| compound | space group | system | method | remark | (1+/0) donor level above the valence band [eV] |
|---|---|---|---|---|---|
| SrInNaSe2O | Cmcm | Se vacancy | ML-DD-RSH-CAM | further charges may be stable | 1.94 |
| Cu3SbS3 | P213 | Te on Sb's site | ML-r2SCAN+rVV10 with HSE06 band edges | further charges may be stable | 1.02 |
| sphalerite ZnTe | - | tellurium vacancy | ML-HSE06 hybrid DFT | further charges may be stable | 0.95 |
| cubic BaTe | Fm-3m | tellurium-site fluorine | ML-DD-RSH-CAM | further charges may be stable | 2.66 |
| rhombohedral BiPSe3 | R3c | selenium antisite on the phosphorus site | ML-HSE06 hybrid DFT | further charges may be stable | 0.67 |
| orthorhombic KCuUS3 | Cmcm | sulfur-site fluorine | ML-DD-RSH-CAM | further charges may be stable | 1.64 |
| tetragonal MgHgZn2S4 | I-42m | zinc-site aluminum | ML-r2SCAN with HSE06 band edges | further charges may be stable | 2.63 |
| monoclinic KSr4In2Re2N13 | Cm | nitrogen-site oxygen | ML-HSE06 hybrid DFT | further charges may be stable | 1.95 |
| monoclinic CaMg(AsO4)F | C2/c | arsenic-site molybdenum | ML-HSE06 hybrid DFT | further charges may be stable | 4.54 |
| orthorhombic ordered Sn0.75Ge0.25O2 | Immm | oxygen-site fluorine | ML-r2SCAN with HSE06 band edges | further charges may be stable | 2.83 |
| HfS2 | P63/mmc | Cl on S's site | ML-r2SCAN+rVV10 with HSE06 band edges | further charges may be stable | 1.84 |
| cubic MgTe | F-43m | tellurium-site antimony | ML-r2SCAN+rVV10 with HSE06 band edges | further charges may be stable | 0.69 |
| tetragonal Ba4Si3O10 | I4/mmm | barium-site lanthanum | ML-r2SCAN with HSE06 band edges | further charges may be stable | 4.53 |
| monoclinic SrGe3P2Se8 | P21/c | selenium self-interstitial | ML-r2SCAN+rVV10 with HSE06 band edges | further charges may be stable | 0.36 |
| Ti2Ta2O9 | I41/amd | Ti on Ta's site | ML-r2SCAN with HSE06 band edges | further charges may be stable | 0.58 |
| Mg2B24C | P-4n2 | Ag on C's site | ML-HSE06 hybrid DFT | further charges may be stable | 0.67 |